Surrogate-model predictions

{"formula": "orthorhombic Ir2Si(001)/tetragonal Th2N2Te(102) junction", "xc": "estimated r2SCAN+rVV10", "remark": "this method failed a lab check: work of separation", "work of separation (WoS) [J/m²]": 1.81}
{"formula": "trigonal TiSe2(0001)/tetragonal ZrO2(101) junction", "xc": "estimated r2SCAN+rVV10", "remark": "this method failed a lab check: work of separation", "work of separation (WoS) [J/m²]": 0.49}
{"formula": "tetragonal TaO2(100)/orthorhombic AuSn4(001) junction", "xc": "estimated r2SCAN+rVV10", "work of separation (WoS) [J/m²]": 0.41}
{"formula": "Ni(001)/Ca-terminated orthorhombic perovskite-type CaZrO3(010) stack", "xc": "estimated r2SCAN+rVV10", "remark": "this method failed a lab check: a work of adhesion's change between two substrates", "interfacial cleavage energy [J/m²]": 1.45}
{"formula": "hexagonal Nb2GaC(0001)/monoclinic Bi2O3(010) junction", "xc": "estimated r2SCAN+rVV10", "remark": "this method failed a lab check: work of separation", "work of separation (WoS) [J/m²]": 1.82}
{"formula": "bcc Ta(100)/B2 HoMg(100) junction", "xc": "estimated r2SCAN+rVV10", "work of separation (WoS) [J/m²]": 2.88}
{"formula": "R-3m LiRhO2(10-14) on I-42d MgSiAs2(001)", "xc": "estimated r2SCAN+rVV10", "work of separation (WoS) [J/m²]": 1.75}
{"formula": "hexagonal PtSn(10-10)/rhombohedral Sb2Te2Se(0001) junction", "xc": "estimated r2SCAN+rVV10", "remark": "this method failed a lab check: work of separation", "work of separation (WoS) [J/m²]": 0.43}
{"formula": "Tl(0001)/orthorhombic perovskite-type LaScO3(100) stack", "xc": "estimated r2SCAN+rVV10", "remark": "this method failed a lab check: a work of adhesion's change between two substrates", "interfacial cleavage energy [J/m²]": 0.63}
{"formula": "orthorhombic Sb2S3(100)/rhombohedral Sb2Te3(0001) junction", "xc": "estimated r2SCAN+rVV10", "work of separation (WoS) [J/m²]": 0.22}
{"formula": "rhombohedral PtTe(0001)/hexagonal TiSe(10-10) junction", "xc": "estimated r2SCAN+rVV10", "work of separation (WoS) [J/m²]": 0.48}
{"formula": "Pm-3m VIr3(110) on Pm-3m Ba3SnO(110)", "xc": "estimated r2SCAN+rVV10", "work of separation (WoS) [J/m²]": 2.08}
{"formula": "Pt(111)/In2O3(01−12) (corundum type) stack", "xc": "estimated r2SCAN+rVV10", "remark": "this method failed a lab check: a work of adhesion's change between two substrates", "interfacial cleavage energy [J/m²]": 1.76}
{"formula": "B2 YAg(110)/rock-salt HoS(100) junction", "xc": "estimated r2SCAN+rVV10", "work of separation (WoS) [J/m²]": 1.41}
{"formula": "orthorhombic HfSi(110)/cubic Cu3TaSe4(100) junction", "xc": "estimated r2SCAN+rVV10", "remark": "this method failed a lab check: work of separation", "work of separation (WoS) [J/m²]": 1.26}
{"formula": "hexagonal TaSi2(10-11)/cubic Li2Te(111) junction", "xc": "estimated r2SCAN+rVV10", "remark": "this method failed a lab check: work of separation", "work of separation (WoS) [J/m²]": 0.67}